Estimates for ideal, clean interfaces

Compound & Theory & Work of separation [J/m²] \\
\hline
R-3c LaCuO3(10-14)/P4/mmm TiAl(101) stack & ML-predicted r²SCAN+rVV10 & 5.86 \\